Task: estimate the ML-r2SCAN result for Be₃MoO₆(101̄) (No. 14).
Answer: surface energy 0.78 J/m²

Task: estimate the ML-r2SCAN result for RaMgSiO₄(102̄) (No. 14).
Answer: surface energy 0.86 J/m²

Task: estimate the ML-r2SCAN result for Ni₆AlCu(100) (No. 225).
Answer: surface energy 2.37 J/m²

Q: What does ML-r2SCAN give for Ta₃Er(221) (No. 223)?
A: The surface energy is 1.95 J/m².